{"compound": "orthorhombic YPtLa₃", "space_group": "Pnma, orthorhombic", "method": "ML-r2SCAN", "bulk resistivity times mean free path along the axis where the product is largest [×10⁻¹⁶ Ω m²]": 40}
{"compound": "trigonal Zn₆NiCa₂", "space_group": "P3̄m1, trigonal", "method": "ML-r2SCAN", "bulk resistivity times mean free path along the axis where the product is largest [×10⁻¹⁶ Ω m²]": 16}
{"compound": "monoclinic Pd₄Mg₅", "space_group": "C2/m, monoclinic", "method": "ML-r2SCAN", "bulk resistivity times mean free path along the axis where the product is largest [×10⁻¹⁶ Ω m²]": 14}
{"compound": "NbRh3Zn2", "space_group": "P4/mmm", "method": "ML-r2SCAN", "bulk resistivity times mean free path along the axis where the product is largest [×10⁻¹⁶ Ω m²]": 24}
{"compound": "La15Y2In7Co3Ir2", "space_group": "P-4m2", "method": "ML-r2SCAN", "bulk resistivity times mean free path along the axis where the product is largest [×10⁻¹⁶ Ω m²]": 53}
{"compound": "monoclinic Mo₅W₂", "space_group": "C2/m, monoclinic", "method": "ML-r2SCAN", "bulk resistivity times mean free path along the axis where the product is largest [×10⁻¹⁶ Ω m²]": 8}
{"compound": "monoclinic Ga₂Cu₂Fe₅", "space_group": "C2/m, monoclinic", "method": "ML-r2SCAN", "bulk resistivity times mean free path along the axis where the product is largest [×10⁻¹⁶ Ω m²]": 15}
{"compound": "orthorhombic CrW₁₁", "space_group": "Cmmm, orthorhombic", "method": "ML-r2SCAN", "bulk resistivity times mean free path along the axis where the product is largest [×10⁻¹⁶ Ω m²]": 11}
{"compound": "hexagonal MgNiTi₄N₂", "space_group": "P6̄m2, hexagonal", "method": "ML-r2SCAN", "bulk resistivity times mean free path along the axis where the product is largest [×10⁻¹⁶ Ω m²]": 42}
{"compound": "Ti2VAu9", "space_group": "Pmmn", "method": "ML-r2SCAN", "bulk resistivity times mean free path along the axis where the product is largest [×10⁻¹⁶ Ω m²]": 36}
{"compound": "tetragonal Ti₂CeSrO₆", "space_group": "I4̄2m, tetragonal", "method": "ML-r2SCAN+U", "bulk resistivity times mean free path along the axis where the product is largest [×10⁻¹⁶ Ω m²]": 29}
{"compound": "orthorhombic Pt₃BaGeSb", "space_group": "Cmcm, orthorhombic", "method": "ML-r2SCAN", "bulk resistivity times mean free path along the axis where the product is largest [×10⁻¹⁶ Ω m²]": 42}